ML-r2SCAN+rVV10 gives PuTl4O4 (space group #12) a mean electron mass of 4.3 m_e.

ML-r2SCAN and r2SCAN+rVV10 predicts that AgHoS2 (space group #92) has a static permittivity of 14.8.

ML-r²SCAN gives CuCo2InTb2Ge4 (space group #187) (remark: 4f levels left out) an estimated band gap of 0.00 eV.

ML-r²SCAN predicts that Ir3Ni on amorphous HfO2 (remark: a learned potential made the glass; this method failed a lab check) has an effective work function of 4.68 eV.

ML-r²SCAN predicts that Lu16Zr16B9N3 (space group P-1) has a plasma frequency of 1.60 eV.

ML-r2SCAN+rVV10 with HSE06 band edges predicts that La2O3(0001) (P-3m1)/RbYS2(0001) (R-3m) has a valence offset (film less substrate) of -3.68 eV.

ML-r²SCAN predicts that YTl2CsF6 (space group #148) (remark: without LO-TO splitting) has a top optical phonon of 456 cm-1.

ML-r2SCAN on a learned potential's paths gives Zn migration by the vacancy mechanism in ZnP4 (space group P21/c) (charge: 2, path: the easiest) a migration barrier of 1.24 eV.